# Output of a DFT surrogate for materials that may not exist (not simulated directly)

ML-r2SCAN run on CdZnAs4 (space group Pc), temperature: 300 finished: average LTC at 300 K excluding isotope scattering, from r2SCAN Boltzmann transport calculations = 5.0 W/mK